All results below come from a machine-learned surrogate that estimates what the named method would give; none is a calculation or measurement. Some random noise has been added.

Method: ML-HSE06; property: neutral binding energy (referenced to the two isolated neutral defects, positive if pairing is favoured); structure: substitutional Cl on the O site next to Se at a site normally held by O in Sc2O3; value: 0.2 eV.
For the 1NN complex of a single N atom replacing S with the Na_Mo substitutional defect in bulk 2H-MoS2, ML-HSE06 gives the complex binding energy (sum of the two neutral formation energies minus that of the neutral pair) as 0.3 eV.
The ML-HSE06 prediction for the binding energy (energy released when two neutral defects form a neutral pair) of the 1NN complex of one Hf atom in an interstitial position with a single B atom replacing Ce in fluorite CeO2 is about 5.2 eV.
For the 1NN complex of Zn at a site normally held by In with interstitial vanadium in InP (remark: all defects neutral), the pair binding energy expected from ML-HSE06 is about 1.5 eV.
The ML-HSE06 prediction for the pair binding energy (energy of the isolated neutral defects minus that of the neutral pair) of a defect pair in ZrSiO4 (I41/amd) with N at a site normally held by O next to the P-on-O substitution is 1.3 eV.
With the ML-HSE06 functional, the pair binding energy (energy of the isolated neutral defects minus that of the neutral pair) for interstitial Cl immediately neighbouring one vanadium atom in place of a host Hf atom in HfSiO4 works out to 5.7 eV.
The predicted neutral-pair binding energy for a complex of an extra Sc atom between lattice sites and interstitial Ta at nearest-neighbour separation in orthorhombic Si2N2O, using ML-HSE06, is about 1.5 eV.
ML-HSE06 neutral-state binding energy for Na substituting for Ge directly beside a vacancy left by a missing Ge atom in rutile GeO2: -0.3 eV.
In the ML-HSE06 description of the first-neighbour pair formed by a vacant Sr site and one Pd atom in place of a host Sr atom in SrTiO3 (I4/mcm), the neutral complex binding energy is 1.9 eV.
Property: binding energy (neutral pair relative to its separate neutral parts, positive if bound); system: a single Bi atom replacing O paired with the V_O defect at nearest-neighbour distance in ZnO (P63mc); ML-HSE06 value: 1.7 eV.
At the ML-HSE06 level, the neutral complex binding energy for one Hf atom in an interstitial position and the P-on-Zn substitution on neighbouring sites in zinc-blende ZnS is 4.2 eV.
